Machine-learning estimates, not calculations

We ran ML-predicted r²SCAN+rVV10 on an Y(0001) coating on TaN-terminated tungsten carbide-type TaN(10−11) (remark: this method has passed no lab check, and failed one on pairs that react) and found that its work of separation is 3.62 J m⁻².
We ran ML-predicted r²SCAN+rVV10 on InGaAs2(100) (P-4m2) [zincblende (110)] with a Ni3P(100) (I-4) overlayer (remark: this method failed a lab check: work of separation) and found that its work of separation is 1.83 J m⁻².
When P6/mmm ScB2(0001) on P6/mmm ThIr5(0001) is calculated with ML-predicted r²SCAN+rVV10, the work of separation is 6.66 J m⁻².
We ran ML-predicted r²SCAN+rVV10 on SiGe(110) (F-43m) with a Si3N4(10-10) (P31c) overlayer and found that its work of separation is 2.38 J m⁻².